Rough figures, taken from calculations and perturbed at random

{"formula": "monoclinic ZrO2", "sg": "P21/c", "case": "F on O's site next to F on O's site", "xc": "approximate HSE06", "E_b (F(O)[+] + F(O)[+] → (F(O)–F(O))[2+], isolated defects minus complex) [eV]": 0.39}
{"formula": "zinc-blende ZnSe", "sg": "F-43m, #216", "case": "vacant selenium site next to a vacant zinc site", "xc": "approximate HSE06", "E_b (neutral defects, isolated defects minus complex) [eV]": 3.67}
{"formula": "β-Ga2O3", "sg": "C2/m", "case": "Al on Ga's site next to Ca on Ga's site", "xc": "approximate HSE06", "E_b (Fermi level in the middle of the gap, isolated defects minus complex) [eV]": 0.19}
{"formula": "diamond (carbon)", "case": "boron at a substitutional site next to beryllium at a substitutional site", "xc": "approximate HSE06", "E_b (B(C)[-] + Be(C)[0] → (B(C)–Be(C))[-], isolated defects minus complex) [eV]": 1.08}